All results below come from a machine-learned surrogate that estimates what the named method would give; none is a calculation or measurement. Some random noise has been added.

At the ML-r2SCAN level, the work of adhesion (energy per area to part the interface into relaxed surfaces, leaving the impurity where the energy is lower) for the interface between Sr (001) and Ti-terminated TiB2 (0001) (aluminium diboride type) containing C at 4.5 atoms per nm² (remark: not checked against measurements) is 1.8 J/m^2.
If ML-r2SCAN is used for the Cu (111)/Ru-terminated RuSi (111) (caesium chloride type) junction incorporating N at a coverage of 1/2 ML (remark: not checked against measurements), the resulting separation energy per unit area (after relaxation, impurity kept on the side that minimizes the energy) is 1.6 J/m^2.
ML-r2SCAN+rVV10 puts the relaxed separation energy per unit area for Ni2Si (100) (Co2Si type) coated with Ta (110), with Cr at an areal density of 9.0 nm^-2 at the boundary (remark: this method has passed no lab check, and failed one on pairs that react) at 4.8 J/m^2.
For TiN (001)/PtSi (111) (MnP type) with S at an areal density of 3.8 nm^-2 between film and substrate (remark: not checked against measurements), the work of separation at the ML-r2SCAN level of theory is about 0.25 J/m^2.
At the ML-r2SCAN+rVV10 level, the film-substrate work of separation (including relaxation, with the impurity remaining on the surface where it is more stable) for a film of Cr (110) on Ta2C (01-12) (anti-CdI2 type) with 4.4 N atoms per square nanometre at the interface (remark: this method has passed no lab check, and failed one on pairs that react) is 3.8 J/m^2.
Using ML-r2SCAN, we find that the relaxed separation work (lower of the values for leaving the impurity on the film or on the substrate) for Sb (0001) on GaN (11-20) (wurtzite type) with 12.3 atoms of O per square nanometre between them (remark: not checked against measurements) is 0.0 J/m^2.
What does ML-r2SCAN+rVV10 give for the relaxed adhesion energy (work per area to split the interface, minimized over which surface keeps the impurity) of an overlayer of Mo (110) on V-terminated V3Si (001) (A15 type) with an amount of B equivalent to 1/4 ML at the buried interface (remark: this method has passed no lab check, and failed one on pairs that react)? about 5.0 J/m^2.
Here the relaxed work of separation for the Al (111)/Si3N4 (10-10) (β-silicon nitride structure) stack with 6.8e14 Zr atoms per square centimetre between the layers (remark: this method failed its lab check) is given by ML-r2SCAN+rVV10 as 3.39 J/m^2.
